Estimated by a model fitted to DFT

At the estimated hybrid DFT (HSE06) level, a defect pair of sulfur replacing oxygen and strontium replacing titanium in anatase (titanium(IV) oxide) shows a binding energy of the complex (positive means attraction) for neutral pair from neutral constituents of 2.4 eV.
At the ML-DFT (r2SCAN) level, As migration by the interstitial mechanism in InGaZnO4 (P2/m) (ordered crystalline, charge +1) shows a migration barrier of 0.82 eV.
At the surrogate hybrid DFT (HSE06) level, a defect pair of magnesium replacing indium and silicon replacing phosphorus in zinc-blende indium monophosphide (F-43m, #216) (remark: shallow levels aren't counted) shows a transition level ε(-/0) measured from the VBM of 0.12 eV.
At the ML-estimated hybrid DFT (HSE06) level, a defect pair of manganese replacing zirconium and tantalum replacing hafnium in hafnium zirconate (Pc, #7) (ordered alloy phase) shows a binding energy of the complex (positive means attraction) for Mn$_\text{Zr}$[3-] + Ta$_\text{Hf}$[-] -> (Mn$_\text{Zr}$-Ta$_\text{Hf}$)[4-] of 0.01 eV.
According to estimated hybrid DFT (HSE06), a defect pair of antimony replacing zinc and a manganese interstitial in B4 zinc monoxide has a binding energy of the complex (positive means attraction) for Sb$_\text{Zn}$[+] + Mn$_\text{i}$[+] -> (Sb$_\text{Zn}$-Mn$_\text{i}$)[2+] of 0.02 eV.
At the estimated hybrid DFT (HSE06) level, palladium interstitial migration in bixbyite indium sesquioxide (Ia-3, #206) (q=+4) shows a migration barrier of 1.8 eV.
At the estimated hybrid DFT (HSE06) level, a defect pair of a cobalt interstitial and a vanadium interstitial in zinc-blende ZnS (F-43m, #216) (remark: shallow levels aren't counted) shows a transition level ε(2+/3+) measured from the VBM of 0.77 eV.
At the surrogate hybrid DFT (HSE06) level, Sn migration by the interstitial mechanism in ZnSe (F-43m) (zinc-blende, charge +4) shows a migration barrier of 1.73 eV.
At the ML-hybrid DFT (HSE06) level, a defect pair of potassium replacing hafnium and sodium replacing hafnium in hafnium dioxide (Pca2$_1$, #29) shows a binding energy of the complex (positive means attraction) for K$_\text{Hf}$[-] + Na$_\text{Hf}$[-] -> (K$_\text{Hf}$-Na$_\text{Hf}$)[2-] of 1.45 eV.
According to ML-predicted hybrid DFT (HSE06), a defect pair of chlorine replacing nitrogen and antisite oxygen on the nitrogen sublattice in sinoite (disilicon dinitride oxide) (remark: shallow levels aren't counted) has a transition level ε(+/3+) measured from the VBM of 2.62 eV.
According to ML-predicted hybrid DFT (HSE06), C on O's site next to Lu on La's site in hexagonal La2O3 (P-3m1) has a binding energy of the complex (positive means attraction) for C$_\text{O}$[6+] + Lu$_\text{La}$[0] -> (C$_\text{O}$-Lu$_\text{La}$)[6+] of 0.62 eV.
According to ML-predicted hybrid DFT (HSE06), a vacancy of Ga next to interstitial Fe in zinc-blende GaSb (F-43m) has a binding energy of the complex (positive means attraction) for V$_\text{Ga}$[2-] + Fe$_\text{i}$[0] -> (V$_\text{Ga}$-Fe$_\text{i}$)[2-] of 0.85 eV.
According to ML-predicted DFT (r2SCAN), chromium interstitial migration in rutile tin(IV) oxide (P4$_2$/mnm, #136) (q=+1) has a migration barrier of 0.48 eV.
According to ML-estimated hybrid DFT (HSE06), a defect pair of a missing silicon atom and a carbon interstitial in α-quartz silicon(IV) oxide (remark: shallow levels aren't counted) has a transition level ε(-/0) measured from the VBM of 4.51 eV.
At the ML-hybrid DFT (HSE06) level, a defect pair of a missing gallium atom and a sodium interstitial in beta-gallia (C2/m, #12) shows a binding energy of the complex (positive means attraction) for neutral pair from neutral constituents of 4.43 eV.
According to estimated hybrid DFT (HSE06), F on O's site next to P on Al's site in α-Al2O3 (R-3c) (remark: shallow levels aren't counted) has a transition level ε(-/+) measured from the VBM of 5.6 eV.
According to estimated hybrid DFT (HSE06), I on N's site next to Ti on Si's site in beta-Si3N4 (P63/m) (remark: shallow levels aren't counted) has a transition level ε(+/2+) measured down from the CBM of 3.69 eV.
At the ML-hybrid DFT (HSE06) level, a defect pair of sodium replacing calcium and a potassium interstitial in fluorite calcium difluoride shows a binding energy of the complex (positive means attraction) for Na$_\text{Ca}$[-] + K$_\text{i}$[+] -> (Na$_\text{Ca}$-K$_\text{i}$)[0] of 0.89 eV.
At the ML-estimated hybrid DFT (HSE06) level, a defect pair of a missing zirconium atom and an iron interstitial in m-zirconium oxide (remark: shallow levels aren't counted) shows a transition level ε(2-/-) measured from the VBM of 2.27 eV.
At the ML-predicted hybrid DFT (HSE06) level, a defect pair of germanium on a lattice site and a chlorine interstitial in diamond cubic elemental silicon shows a binding energy of the complex (positive means attraction) for Fermi energy at mid-gap of -0.05 eV.
According to ML-estimated hybrid DFT (HSE06), a vacancy of Al next to a vacancy of Al in wurtzite AlN (P63mc) has a binding energy of the complex (positive means attraction) for Fermi energy at the conduction band edge of -2.89 eV.
According to ML-estimated DFT (r2SCAN), As migration by the vacancy mechanism in TaC (Fm-3m) (rock-salt, on Ta's site, paired with a vacancy of Ta) has a migration barrier of 4.35 eV.
At the estimated hybrid DFT (HSE06) level, a defect pair of antimony on a lattice site and interstitial germanium in diamond-cubic germanium (remark: shallow levels aren't counted) shows a transition level ε(0/+) measured from the VBM of 0.69 eV.
At the ML-estimated hybrid DFT (HSE06) level, a defect pair of gallium replacing germanium and zirconium replacing germanium in tetragonal germanium oxide (remark: shallow levels aren't counted) shows a transition level ε(-/0) measured from the VBM of 0.31 eV.